Estimates for ideal, clean interfaces

With surrogate r²SCAN+rVV10, we obtain for cobalt aluminide (110) on top of rock salt-structured tantalum nitride (110) (remark: this method has passed no lab check, and failed one on pairs that react) an interface separation energy of 3.65 J/m². Calculations on hexagonal cadmium sulfide (0001)A on top of rhombohedral RbErS₂(0001) with surrogate r²SCAN+rVV10 yield a work of separation per unit area of 0.28 J/m². With surrogate r²SCAN+rVV10, we obtain for cubic LaRu₂(111) on top of α-Al(111) a work of separation per unit area of 3.2 J/m². Calculations on fluorite-type PtIn₂(111) on top of orthorhombic trinickel boride (010) with surrogate r²SCAN+rVV10 yield a work of separation per unit area of 2.81 J/m². Calculations on body-centered cubic lithium(110) on top of tetragonal Mo₅Ge₃(110) with surrogate r²SCAN+rVV10 yield a work of separation per unit area of 2.27 J/m². With surrogate r²SCAN+rVV10, we obtain for orthorhombic BaPd(111) on top of orthorhombic scandium digermanide (010) a work of separation per unit area of 1.99 J/m². Calculations on trigonal beryllium fluoride (101̄1) on top of cubic aluminum phosphide (110) with surrogate r²SCAN+rVV10 yield a work of separation per unit area of 0.82 J/m². Calculations on Fm-3m Na2S(110) on R3c BiAlO3(11-20) with surrogate r²SCAN+rVV10 yield a work of separation per unit area of 1.12 J/m². With surrogate r²SCAN+rVV10, we obtain for rhombohedral antimony(0001) on top of orthorhombic lanthanum indate (110) (remark: this method failed a lab check: work of separation) a work of separation per unit area of 0.43 J/m². Calculations on B2 PrHg(111) on top of α-Al(100) with surrogate r²SCAN+rVV10 yield a work of separation per unit area of 1.92 J/m². With surrogate r²SCAN+rVV10, we obtain for orthorhombic Pd₃Te₂(110) on top of NiAs-type rhodium monotelluride (101̄1) a work of separation per unit area of 1.74 J/m². With surrogate r²SCAN+rVV10, we obtain for NaCl-type neodymium antimonide (100) on top of cubic trivanadium silicide (110) a work of separation per unit area of 2.56 J/m². With surrogate r²SCAN+rVV10, we obtain for Fm-3m CoSi2(111) on F-43m BeSe(110) (remark: this method failed a lab check: work of separation) a work of separation per unit area of 0.34 J/m². With surrogate r²SCAN+rVV10, we obtain for orthorhombic Zr₃AlN(010) on top of cubic tantalum nitride (100) a work of separation per unit area of 3.27 J/m². Calculations on P-6m2 WC(10-10) on I4/mmm La2BiO2(101) with surrogate r²SCAN+rVV10 yield a work of separation per unit area of 1.58 J/m². Calculations on Cr(110) on MoSi-ended Mo3Si(001) (A15 structure) with surrogate r²SCAN+rVV10 (remark: this method has passed no lab check, and failed one on pairs that react) yield an interface separation energy of 4.57 J/m². Calculations on F-43m ZnTe(110) on R-3c LaAlO3(11-20) with surrogate r²SCAN+rVV10 yield a work of separation per unit area of 0.7 J/m². With surrogate r²SCAN+rVV10, we obtain for I41/amd YSi2(001) on I4/mmm Gd2BiO2(001) a work of separation per unit area of 2.34 J/m². Calculations on hexagonal close-packed lutetium(0001) on top of hexagonal LaGa₂(101̄2) with surrogate r²SCAN+rVV10 yield a work of separation per unit area of 2.4 J/m². With surrogate r²SCAN+rVV10, we obtain for cubic Co₂MnSi(111) on top of cubic potassium hexachloroplatinate (111) (remark: this method failed a lab check: work of separation) a work of separation per unit area of 1.31 J/m². Calculations on P6/mmm HfB2(0001) on Imma Zn2SnO4(101) [spinel (111)] with surrogate r²SCAN+rVV10 (remark: this method failed a lab check: work of separation) yield a work of separation per unit area of 3.22 J/m². Calculations on Pnma SrCaGe(001) on P-3m1 SrMg2N2(0001) with surrogate r²SCAN+rVV10 yield a work of separation per unit area of 0.89 J/m². Calculations on hexagonal hafnium(101̄0) on top of trigonal titanium diselenide (0001) with surrogate r²SCAN+rVV10 yield a work of separation per unit area of 2.31 J/m². With surrogate r²SCAN+rVV10, we obtain for rhombohedral diyttrium carbide (0001) on top of triclinic HZO(110) [baddeleyite (110)] (remark: this method failed a lab check: work of separation) a work of separation per unit area of 1.81 J/m².